Estimated by a model fitted to DFT

NdHg(110) grown on La2TiO5(001) | ML-predicted r2SCAN+rVV10 (remark: this method failed a lab check: work of separation) | W_sep: 1.96 J/m^2
Pd3B(010) grown on rhombohedral LaAlO3(0001) | ML-predicted r2SCAN+rVV10 (remark: this method failed a lab check: work of separation) | W_sep: 1.24 J/m^2
ZrSi(010) grown on AlP(100) | ML-predicted r2SCAN+rVV10 (remark: this method failed a lab check: work of separation) | W_sep: 1.94 J/m^2
Cr(110) on Ga2O3(010) (β-gallia structure) | ML-predicted r2SCAN+rVV10 (remark: this method failed a lab check: a work of adhesion's change between two substrates) | W_sep: 3.1 J/m^2
BaAu2P4(011) grown on Ca3SiO(110) | ML-predicted r2SCAN+rVV10 | W_sep: 1.68 J/m^2
In(110) grown on Pd4S(001) | ML-predicted r2SCAN+rVV10 | W_sep: 3.23 J/m^2
HfN(100) grown on Rh(111) | ML-predicted r2SCAN+rVV10 | W_sep: 3.96 J/m^2
SrF2(111)/Be(0001) interface | ML-predicted r2SCAN+rVV10 (remark: this method failed a lab check: a work of adhesion's change between two substrates) | W_sep: 0.46 J/m^2
Cd(10-11) grown on Mn5Ge3(10-10) | ML-predicted r2SCAN+rVV10 | W_sep: 1.66 J/m^2
YB2(11-20) grown on Cu15Si4(110) | ML-predicted r2SCAN+rVV10 | W_sep: 3.34 J/m^2
CuAu3(100) grown on Ca2PI(10-14) | ML-predicted r2SCAN+rVV10 (remark: this method failed a lab check: work of separation) | W_sep: 1.29 J/m^2
LaTe(100) grown on ErMg(100) | ML-predicted r2SCAN+rVV10 | W_sep: 1.32 J/m^2
OsSi(110) grown on MgV2O6(001) | ML-predicted r2SCAN+rVV10 | W_sep: 1.37 J/m^2
TaS2(0001) grown on Cs(111) | ML-predicted r2SCAN+rVV10 | W_sep: 1.33 J/m^2
LiTl(110) grown on Si2N2O(110) | ML-predicted r2SCAN+rVV10 (remark: this method failed a lab check: work of separation) | W_sep: 1.86 J/m^2
P-421c Pd4Se(100) on C2/m Ni3Sn4(001) | ML-predicted r2SCAN+rVV10 | W_sep: 3.23 J/m^2
Fm-3m Pb(111) on P212121 BeO2H2(011) | ML-predicted r2SCAN+rVV10 (remark: this method failed a lab check: work of separation) | W_sep: 0.3 J/m^2
Zr2InN(0001) grown on LaRu2(111) | ML-predicted r2SCAN+rVV10 | W_sep: 2.57 J/m^2
Im-3m W(111) on Fm-3m ScAs(100) | ML-predicted r2SCAN+rVV10 | W_sep: 2.64 J/m^2
ZrIr3(110) grown on PtSi(100) | ML-predicted r2SCAN+rVV10 | W_sep: 4.73 J/m^2
SrMg2As2(0001) grown on Pd3P2S8(0001) | ML-predicted r2SCAN+rVV10 | W_sep: 0.23 J/m^2
NiSb(10-11) grown on ZrSiS(001) | ML-predicted r2SCAN+rVV10 | W_sep: 1.21 J/m^2
Mo(111) grown on Zr5Te4(100) | ML-predicted r2SCAN+rVV10 | W_sep: 2.42 J/m^2
Ti(10-10) grown on TiC(100) | ML-predicted r2SCAN+rVV10 | W_sep: 4.06 J/m^2
LaMg(100) grown on CoAl(110) | ML-predicted r2SCAN+rVV10 | W_sep: 2.93 J/m^2
LiCl(001)/Na(110) interface | ML-predicted r2SCAN+rVV10 (remark: this method failed a lab check: a work of adhesion's change between two substrates) | W_sep: 0.25 J/m^2
Pm-3m Ti3AlC(110) on P63/mmc Er(0001) | ML-predicted r2SCAN+rVV10 | W_sep: 3.37 J/m^2
CaTiO3(100) grown on GdAlO3(100) | ML-predicted r2SCAN+rVV10 | W_sep: 2.96 J/m^2
Y5Si3(0001) grown on ZnTiO3(0001) | ML-predicted r2SCAN+rVV10 (remark: this method failed a lab check: work of separation) | W_sep: 2.51 J/m^2
PtSn(10-10) grown on GaAs(110) | ML-predicted r2SCAN+rVV10 (remark: this method failed a lab check: work of separation) | W_sep: 1.43 J/m^2
P-3m1 AgScSe2(10-10) on Fdd2 Au2O3(100) | ML-predicted r2SCAN+rVV10 | W_sep: 2.41 J/m^2
Fm-3m YSb(100) on P21/c Pd7Se2(001) | ML-predicted r2SCAN+rVV10 | W_sep: 1.9 J/m^2